compound; symmetry; method; linear birefringence
CaMnO2; Pna21; ML-r2SCAN+U and HSE06; 0.029
Mg(TeO)2(PO4)2; Fdd2; ML-r2SCAN+U and HSE06; 0.136
Cs10Sr6Y3In3Ge4Te18; Cmc2_1; ML-HSE06; 0.200
Cs3SnTe3; C2/c; ML-HSE06; 0.073
LiNbO3; Pm-3m; ML-r2SCAN, of the electrons alone, at long wavelengths; 0.000
Ag2MgSiSe3S; Cm; ML-r2SCAN; 0.105
CeBaS3; Pnma; ML-r2SCAN+U; 0.054
Rb5TlS4; Pmmn; ML-r2SCAN and r2SCAN+rVV10; 0.045
CaNaGaF6; P-31c; ML-HSE06; 0.010
SrAlH5; Pna2_1; ML-HSE06; 0.042
YbY3Ge3F24; P-3m1; ML-HSE06; 0.007
InNb3O9; Cc; ML-r2SCAN+U and HSE06; 0.075
Li2Ti3Cl8; C2/m; ML-r2SCAN+U and HSE06; 0.098
BiP3O9; P2_1/c; ML-r2SCAN; 0.040
CoNb2F12; P-1; ML-r2SCAN+rVV10 and HSE06; 0.017
Sr6Ru2ON6; R-3; ML-PBEsol+U; 0.412